Rough figures, taken from calculations and perturbed at random.

The approximate r²SCAN ε(1+/0) − E$_v$ for a defect pair of a beryllium-on-aluminum substitution and a lithium-on-aluminum substitution in AlN is about 0.1 eV.
Using approximate r²SCAN, we find that the ε(2+/1+) − E$_v$ for a defect pair of an aluminum-on-yttrium substitution and a missing oxygen atom in cubic Y$_2$O$_3$ is about 2.3 eV.
Checked the approximate PBE0 ε(0/1-) − E$_v$ for a defect pair of a phosphorus-on-germanium substitution and a missing oxygen atom in hexagonal GeO$_2$ (remark: P_Ge–v_O(0) is lower with its parts further apart) and got 4.67 eV.
If approximate PBE0 is used for Zr on Sc's site next to a vacancy of Sc in cubic Sc2O3 (Ia-3) (remark: at or just beyond a band edge in HSE06), the resulting ε(2-/4-) − E$_v$ is about 6.49 eV.
Evaluating the ε(1+/0) − E$_v$ for a magnesium–oxygen divacancy in MgO with approximate PBE0 gives about 0.21 eV.
Result for a defect pair of an oxygen interstitial and an oxygen interstitial in C-type Y$_2$O$_3$, approximate HSE06 level, ε(0/2-) − E$_v$: 1.44 eV.
This section concerns a defect pair of a carbon-on-nitrogen substitution and a calcium-on-aluminum substitution in AlN, whose ε(1-/2-) − E$_v$ in approximate PBE0 is 3.13 eV.
The approximate r²SCAN functional places the ε(0/1-) − E$_v$ for a manganese-on-gallium substitution in GaN at about 1.79 eV.
For the ε(1-/2-) − E$_v$ for a defect pair of antisite nitrogen on the boron sublattice and interstitial hydrogen in h-BN (P6$_3$/mmc) (remark: the host may rearrange around N_B–H_i(-1)), the approximate HSE06 value is 4.69 eV.
With the approximate PBE0 functional, the ε(1+/0) − E$_v$ for a defect pair of a calcium-on-aluminum substitution and an yttrium-on-aluminum substitution in alpha-Al$_2$O$_3$ (R$\bar{3}$c) works out to 0.4 eV.
Entry for a defect pair of interstitial nitrogen and interstitial nitrogen in monoclinic HfO$_2$: approximate PBE0 ε(4+/2+) − E$_v$ = about 1.49 eV.
